Estimates, from a fitted model

The ML-estimated resistivity ρ characteristic of TaGeAs is 1618 μΩ cm.